At the ML-DFT-r2SCAN level, the interface between ScSe and F-terminated diamond(110) shows an interfacial energy γ of -4.91 J/m2.
At the ML-DFT-r2SCAN level, the interface between LaRh2 and Si(111), with interfacial H shows an interfacial energy γ of -1.00 J/m2.